Estimated by a model fitted to DFT

According to ML-predicted r²SCAN, vacancy-assisted diffusion of substitutional C on Zn sites in zinc monoselenide (q = 0) has a migration barrier of 2.22 eV.
According to ML-predicted HSE, a defect pair of a F-on-Si substitution and a F interstitial (F_Si–F_i) in 4H-carborundum (remark: shallow levels aren't counted) has a charge-state transition level (+/2+) referenced to the VBM of 1.21 eV.
At the ML-estimated HSE level, a defect pair of a vacant O site and a Cr interstitial (Va_O–Cr_i) in monoclinic hafnium dioxide shows a binding energy of the complex (E_F at midgap, isolated defects minus complex) of 0.26 eV.
According to estimated HSE, B on Ga's site next to S on O's site in beta-Ga2O3 in C2/m has a binding energy of the complex ((B_Ga–S_O)⁰ from B_Ga⁰ + S_O⁰, isolated defects minus complex) of 0.69 eV.
At the ML-HSE level, a defect pair of a Cl-on-O substitution and a Li interstitial (Cl_O–Li_i) in monoclinic zirconium oxide in P21/c, monoclinic (remark: shallow levels aren't counted) shows a charge-state transition level (0/+) referenced to the VBM of 4.82 eV.
At the ML-HSE level, a defect pair of a Mo-on-Ga substitution and a H interstitial (Mo_Ga–H_i) in gallium mononitride (remark: shallow levels aren't counted) shows a charge-state transition level (-/0) referenced to the VBM of 3.1 eV.
At the estimated HSE level, a defect pair of substitutional B and substitutional S (BSi–SSi) in elemental silicon shows a binding energy of the complex (E_F at the VBM, isolated defects minus complex) of 0.8 eV.
According to surrogate HSE, N on O's site next to interstitial H in rutile TiO2 in P42/mnm has a binding energy of the complex (neutral pair from neutral constituents, isolated defects minus complex) of 2.35 eV.
According to ML-predicted r²SCAN, Mn_i diffusion in magnesium monoxide (q = 0) has a migration barrier of 0.25 eV.
At the ML-HSE level, a defect pair of a Fe-on-B substitution and a Si-on-B substitution (FeB–SiB) in h-boron nitride (remark: shallow levels aren't counted) shows a charge-state transition level (2-/-) under the CBM of 1 eV.
At the ML-HSE level, a defect pair of a Cl interstitial and a Cl interstitial (Cl_i–Cl_i) in aluminium nitride shows a binding energy of the complex ((Cl_i–Cl_i)²⁻ from Cl_i⁻ + Cl_i⁻, isolated defects minus complex) of 0.23 eV.
At the surrogate HSE level, F on O's site next to interstitial vanadium (V, which isn't a vacancy) in rutile GeO2 in P42/mnm shows a binding energy of the complex ((F_O–vanadium_i)²⁺ from F_O⁺ + vanadium_i⁺, isolated defects minus complex) of -0.1 eV.
According to surrogate HSE, Ga on Ce's site next to Sb on Ce's site in ceria (CeO2) in Fm-3m (remark: shallow levels aren't counted) has a charge-state transition level (2-/0) referenced to the VBM of 2.99 eV.
According to ML-estimated HSE, Ti on Al's site next to interstitial H in θ-Al2O3 in C2/m (remark: shallow levels aren't counted) has a charge-state transition level (-/0) referenced to the VBM of 4.94 eV.
At the ML-HSE level, S_i diffusion in zinc monoxide (q = +4) shows a migration barrier of 1.59 eV.